Approximate values from a learned model for known or invented materials (not first-principles results)

When Mg4NiRh2 in R-3m, no. 166 is calculated with ML-r²SCAN, the bare plasma frequency ωpl is 4.38 eV. We ran ML-r2SCAN+U on Li2Ni3O5 in C2/m, no. 12 and found that its bare plasma frequency ωpl is 1.27 eV. When Hf3VCr8 in R3m, no. 160 is calculated with ML-r²SCAN, the bare plasma frequency ωpl is 3.24 eV. We ran ML-r²SCAN on Sr6Ca2La4Ag3 in I41/amd, no. 141 and found that its bare plasma frequency ωpl is 1.55 eV. We ran ML-r²SCAN on Nb2RhGa in Pmmm, no. 47 and found that its bare plasma frequency ωpl is 5.79 eV. We ran ML-r²SCAN on MgAuAl2 in Cmcm, no. 63 and found that its bare plasma frequency ωpl is 5.90 eV. We ran ML-r²SCAN on La5Sc2Sb2P3Ir3F5 in P-43m, no. 215 and found that its bare plasma frequency ωpl is 1.56 eV. We ran ML-r²SCAN on Ca2Rh3IrAs4 in P-4m2, no. 115 and found that its bare plasma frequency ωpl is 3.71 eV. We ran ML-r²SCAN on La3Pd8Ga3 in C2/c, no. 15 and found that its bare plasma frequency ωpl is 2.80 eV. When LaSiSr in Cmmm, no. 65 is calculated with ML-r²SCAN, the bare plasma frequency ωpl is 1.71 eV. We ran ML-r²SCAN on La2Cu3Au in Fmmm, no. 69 and found that its bare plasma frequency ωpl is 4.19 eV. We ran ML-r2SCAN+rVV10 on Ta4MoWSe6S6 in Cm and found that its bare plasma frequency ωpl is 1.51 eV. When Zr4NiFe in Cmmm is calculated with ML-r²SCAN, the bare plasma frequency ωpl is 3.60 eV. When Hf5Zr28Ta2Ga4Cu2 in Amm2 is calculated with ML-r²SCAN, the bare plasma frequency ωpl is 2.08 eV. We ran ML-r²SCAN on La12Cu5Sn in Immm, no. 71 and found that its bare plasma frequency ωpl is 1.77 eV. We ran ML-r2SCAN, from the Fermi surface on CoGe4 in Pm, no. 6 and found that its direction-averaged plasma frequency is 3.59 eV. When ZnNi4S8 in F-43m, no. 216 is calculated with ML-r²SCAN, the bare plasma frequency ωpl is 2.06 eV. We ran ML-r²SCAN on Mn4AuZnN2 in P-6m2, no. 187 and found that its bare plasma frequency ωpl is 2.44 eV. When Sr2TiIrO6 in P21/c, no. 14 is calculated with ML-r²SCAN, the bare plasma frequency ωpl is 1.92 eV. When tin triphosphide in R-3m, no. 166 is calculated with ML-r²SCAN, the bare plasma frequency ωpl is 3.62 eV. We ran ML-r²SCAN on Mg5AgAu3 in P63/mcm, no. 193 and found that its bare plasma frequency ωpl is 6.08 eV. When FeIn2 in I4/mcm, no. 140 is calculated with ML-r2SCAN, from the Fermi surface, the direction-averaged plasma frequency is 3.40 eV. We ran ML-r²SCAN on Ga3SbIr4Pd8 in P63/mmc, no. 194 and found that its bare plasma frequency ωpl is 3.33 eV. We ran ML-r²SCAN on Ti2Ga3Co3 in Pmmm and found that its bare plasma frequency ωpl is 3.11 eV. When Li3Tb5Te8 in R-3m, no. 166 is calculated with ML-r2SCAN+rVV10, the bare plasma frequency ωpl is 3.26 eV. When Rb3Ni5Pt10S3 in P4/mmm, no. 123 is calculated with ML-r²SCAN, the bare plasma frequency ωpl is 2.41 eV. When ScIr4B4 in P42/nmc, no. 137 is calculated with ML-r²SCAN, the bare plasma frequency ωpl is 3.60 eV. When Sr2Ca3La9Ir10 in C2, no. 5 is calculated with ML-r²SCAN, the bare plasma frequency ωpl is 2.07 eV. When Sc4Co2Si5 in P2/m, no. 10 is calculated with ML-r²SCAN, the bare plasma frequency ωpl is 3.28 eV. We ran ML-r²SCAN on Ca4Al8Zn3In2Pd14 in P2/m and found that its bare plasma frequency ωpl is 4.62 eV. We ran ML-r2SCAN+rVV10 on ordered Y4Sn0.5Ge0.5Se3 in P-1, no. 2 and found that its bare plasma frequency ωpl is 3.91 eV. We ran ML-r²SCAN on ordered Hf1.5Ti1.5Co2Sn in R3, no. 146 and found that its bare plasma frequency ωpl is 1.38 eV.